Read every value below as a machine-learned estimate of what the stated method would give, not as a calculation or measurement. Some random noise has been added.

The relaxed work of separation (cost per unit area of detaching the film, with the impurity on the more favourable face) for the interface between TiN(001) and ThO2(111) containing carbon at a dose of 3.2e14 cm^-2 (remark: this method failed a lab check: a work of adhesion's change between two substrates), according to ML-estimated r²SCAN+rVV10, is about 0.78 J/m2.
With the ML-estimated HSE06 functional, the sequential binding energy (energy with which the preformed neutral cluster holds one further neutral interstitial) for a single nitrogen interstitial trapped by the vacancy-centred MgV cluster in diamond-cubic Ge (Fd3̄m) works out to 3.3 eV.
For the Ru–Sb complex (Ru_i–Sb_Ge) in zinc blende SiGe (F-43m, no. 216, an ordered alloy), the ML-estimated HSE06 binding energy of the complex for neutral defects (isolated defects minus complex) is about 0.60 eV.
Method: ML-estimated HSE06; property: association energy (energy released on pairing) for neutral defects; structure: Br on N's site next to Cl on N's site in wurtzite GaN (P63mc); value: 0.01 eV.
According to ML-estimated HSE06, the association energy (positive means attraction) for neutral defects for the N_O–B_i complex in rutile germanium oxide (#136) equals 3.6 eV.
Turning to the Ni_i–Nb_i pair in zinc-blende indium phosphide, the ML-estimated HSE06 binding energy (neutral pair from neutral constituents, positive means attraction) amounts to 1.0 eV.
According to ML-estimated r2SCAN, the solute segregation energy (energy with the dopant at its preferred interface site less that with it in the semiconductor) for an interstitial vanadium atom at the plane of contact between Zr3In and Si(100) (remark: an idealized interface) equals about -2.1 eV.
As for the Zr interstitial paired with a Br dopant on a Si site in zinc-blende Si₀.₅Ge₀.₅ (an ordered alloy), the binding energy of the complex for neutral defects (energy cost of separating the pair) with ML-estimated HSE06 comes out at 2.3 eV.
Density functional theory with ML-estimated HSE06 puts the complex binding energy (energy cost of separating the pair) for neutral pair from neutral constituents for Bi on O's site next to Bi on O's site in monoclinic HfO2 (P21/c) at 1.64 eV.
ML-estimated HSE06 | the platinum-on-Mo substitution and a single oxygen atom replacing S side by side in MoS2 monolayer | complex binding energy (sum of the two neutral formation energies minus that of the neutral pair) | about 0.5 eV
The ML-estimated HSE06 result for the binding energy (positive if they attract) (between neutral defects) of the $\mathrm{Co_{i}}$–$\mathrm{Na_{Ge}}$ complex in diamond-cubic germanium (Fd$\bar{3}$m, no. 227) is about 1.9 eV.
For the binding energy (positive if they attract) (between neutral defects) of the complex formed by interstitial vanadium and interstitial Fe in diamond-cubic germanium, ML-estimated HSE06 yields 1.7 eV.
For a dopant-vacancy complex of composition SbV in Si after capturing the Pt_i defect (remark: all defects neutral), ML-estimated HSE06 gives the stepwise interstitial binding energy as 4.38 eV.
Note on a single sodium interstitial held at the vacancy-dopant cluster Mg2V in diamond cubic Si (Fd-3m): interstitial detachment energy (cost of moving the added interstitial far from the cluster, all species neutral) with ML-estimated HSE06 is about 2.13 eV.
If ML-estimated r2SCAN is used for the vanadium interstitial at the interface of SiGe(100) with an overlayer of Cr3Si (A15) (remark: an idealized interface), the resulting segregation energy (best interface site versus semiconductor bulk, negative values favour pile-up) is -2.8 eV.
